Estimates for ideal, clean interfaces

- CaTi₂O₄(001) [Cmcm] on niobium(100) [Im3̄m]: estimated r2SCAN+rVV10 work of separation 2.47 J/m²
- Co₂MnSn(111) [Fm3̄m] on trinickel phosphide (110) [I4̄]: estimated r2SCAN+rVV10 work of separation 3.8 J/m²
- iron carbide (010) [Pnma] on Nb₅N₆(0001) [P6₃/mcm]: estimated r2SCAN+rVV10 work of separation 2.81 J/m²
- InGaAs₂(100) [P4̄m2] [zincblende (110)] on cadmium sulfide (110) [F4̄3m]: estimated r2SCAN+rVV10 work of separation 1.3 J/m²
- palladium(001) deposited on V-ended trivanadium silicide (001): estimated r2SCAN+rVV10 (remark: this method has passed no lab check, and failed one on pairs that react) work of separation 5.01 J/m²
- chromium dioxide (100) [P4₂/mnm] on thorium tetrachloride (101) [I4₁/amd]: estimated r2SCAN+rVV10 (remark: this method failed a lab check: work of separation) work of separation 0.41 J/m²
- molybdenum(100) [Im3̄m] on trinickel silicide (100) [Pm3̄m]: estimated r2SCAN+rVV10 work of separation 4.99 J/m²
- tantalum tetratelluride (110) [P4/mcc] on tungsten(110) [Im3̄m]: estimated r2SCAN+rVV10 work of separation 2.02 J/m²